# Machine-learning estimates for materials that may not exist

Ca2LaMoO6 (Pc) / ML-HSE06, on the structure from r2SCAN / high-frequency dielectric constant 4.38